Estimates, from a fitted model

# ML-estimated maximum zone-centre phonon frequency [cm⁻¹]; ML-estimated melting point [K]; ML-estimated modulus of compression [gigapascals]
Na2Cd9GeP8 | 330, 1128, 58
CS | 1500, 217, 4.15
TiGeO4 | 860, 1575, 215
CaHf4(CoO4)3 | 760, 2155, 191
KO8 | 1400, 377, 12.9
Rb3Bi2F9 | 450, 923, 29.2
Er2Ge5O13 | 900, 1653, 158
YSc3(BO3)4 | 1300, 1784, 163
Na2PdN2 | 850, 951, 57
CsHoO2 (R-3m) | 470, 2043, 87
CeAuPb2 | 140, 1330, 69
HgH (I4/mmm) | 1000, 353, 21.1
Ce4Te5C2 (Immm) | 550, 1720, 49.9
YbNiSi | 330, 1564, 109
Cs2AgF3 | 300, 753, 26.9
Ge1.4Sb0.6Ni | 260, 980, 112
cobalt(II) telluride (CoTe) | 240, 1293, 81
Sm3InSe | 190, 1695, 58
Sm2ZnO4 | 640, 2009, 128
B4OsN3O | 1500, 1645, 170
Fe1.7Cr0.3O3 | 680, 1745, 205
Tl2Tb2Ti3O10 (I4/mmm) | 820, 1543, 99
NbCl2O2 | 900, 787, 31.2
LiBr0.68Cl0.32 | 210, 808, 29.2